The numbers that follow are not calculations or measurements: all are machine-learned estimates of what the specified method would give. Some random noise has been added.

As for the nearest-neighbour pair of one Br atom in place of a host Sb atom and one Mo atom in an interstitial position in zinc-blende GaSb, the pair stabilization energy (energy saved by combining two neutral defects into a neutral complex) with surrogate HSE06 comes out at about 0.81 eV.
Within surrogate HSE06, the neutral-pair binding energy (positive when the pair is more stable than its separate neutral parts) for W at an interstitial site and Ca on the Al sublattice side by side in α-Al2O3 comes to 6.6 eV.
Surrogate HSE06 puts the binding energy (drop in energy from two distant neutral defects to one neutral pair) for a vacancy on the Mg sublattice and Bi on the Mg sublattice in adjacent positions in the MgO (Fm-3m) lattice at 5.2 eV.
For a defect pair in tetragonal SrTiO3 with a single Br atom replacing O next to C at an interstitial site, the binding energy (separated minus paired, all defects neutral) expected from surrogate HSE06 is 1.78 eV.
If you need the neutral-state binding energy for a single Pd interstitial in the first coordination shell of an interstitial B atom in cuprite Cu2O, surrogate HSE06 gives 3.23 eV.
According to surrogate HSE06, the neutral-pair binding energy for a single Zr atom replacing Be and Ca substituting for Be on neighbouring sites in BeO equals 0.4 eV.
Here the neutral-pair binding energy (positive when the pair is more stable than its separate neutral parts) for wurtzite BeO with the Cu_i defect sitting right next to an extra Mo atom between lattice sites is given by surrogate HSE06 as about 0.3 eV.
With surrogate HSE06, the pair stabilization energy (energy saved by combining two neutral defects into a neutral complex) for the C_Ti substitutional defect in the first coordination shell of Ta occupying one Ti site in SrTiO3 is about 0.8 eV.
We consider the 1NN complex of the Fe_i defect with the Ag-on-Cd substitution in zinc-blende CdTe, for which the surrogate HSE06 binding energy (neutral pair relative to its separate neutral parts, positive if bound) is 1.79 eV.
The surrogate HSE06 number for the binding energy (energy released when two neutral defects form a neutral pair) of the 1NN complex of a single Sc interstitial with substitutional Fe on the Zn site in InGaZnO4 is 0.45 eV.
Question: For the first-neighbour pair formed by interstitial O and an extra Ta atom between lattice sites in In0.5Ga0.5As, with In and Ga in alternate (001) planes (the real alloy is mostly random), what is the pair binding strength (energy by which the neutral pair lies below its separate neutral constituents) in surrogate HSE06? Answer: 1.49 eV.
Method: surrogate HSE06; property: neutral-pair binding energy (positive when the pair is more stable than its separate neutral parts); structure: Ca occupying one In site immediately neighbouring a single Zr atom replacing In in zinc-blende InP; value: 1.9 eV.
Checked the surrogate HSE06 pair binding energy (neutral charge states, negative if unbound) for a defect pair in BN (F-43m) with Pd at a site normally held by B next to Si at a site normally held by N and got 1.7 eV.
